These calculated values have been blurred a little, so none is exact

Formula, Case, Theory, Remark, Result
wurtzite GaN, nearest-neighbour configuration of Sc at a site normally held by Ga and P occupying one N site, approximate HSE06, -, pair binding energy (P_N(0) + Sc_Ga(0) → P_N–Sc_Ga(0)) 0.12 eV
anatase TiO2, complex of N replacing an O atom and a vacancy on the O site, approximate HSE06, N_O–v_O(+1) is lower with its parts further apart; a level of N_O–v_O may be missing, neutral-state association energy 1.76 eV